Estimates, from a fitted model

For each compound: ML-estimated E_g [electron volts]; ML-estimated formation enthalpy [eV/atom]; ML-estimated Young's modulus [GPa]
Cs2ZnS2 4.03 -1.30 25.2
P1.98Nb0.02O5 3.72 -2.24 67
Ba3V2Ge2P2O17 3.16 -2.69 94
La2Mg(SeO)2 3.14 -2.90 100
NiC2(ON)2 3.43 -0.49 66
RbSi2P3 1.68 -0.49 59
Cs4Ge3B6O17 5.51 -2.42 81
NaDyRb2Br6 5.16 -2.11 21.1
Ga0.04Al0.96Cl3 6.61 -1.82 25.0
Li4MgMn2Si2S11 2.92 -1.18 53
RbCrS1.8Se0.2O8 3.07 -1.86 62
RbNaSe 2.70 -1.29 28.3
O0.01Co0.99C2S2N2 3.19 0.14 32.8
Rb1.54Cu0.6Ti7.4O16 (I4/m) 2.40 -3.10 157
K0.95Na0.05NO3 4.24 -1.03 20.7
CuAl0.29Ga0.71Te2 (I-42d, No. 122) 1.45 -0.39 64
Rb5P5Se12 (P-4, No. 81) 2.11 -0.69 17.1
NdCd3P3 0.81 -0.61 85
Al0.12CrGa0.88S3 1.80 -0.95 72
NaSb3(SeO6)2 4.09 -1.40 75
Sm1.6Gd0.4CdS4 2.36 -1.86 66
Na2Zr3O7 5.10 -3.33 161
ScAl3TlAg3Se8 1.90 -0.88 46.2
NbCuO2 1.19 -1.93 160
Ba2GdInS5 2.90 -1.98 65
K2NbAgSe4 2.15 -0.98 19.7
BaIn2Se0.8S3.2 (Fd-3m, No. 227) 2.72 -1.29 45.8
GaHg2Te4 0.85 -0.27 41.4
Al0.3977B0.0123In0.05Ga0.54N 3.98 -1.04 279
Na3As0.8P0.2S4 3.09 -0.95 23.8
AgCu2Sb0.97P0.03Se4 0.50 -0.19 49.5
LiZn2AlO4 4.79 -2.44 129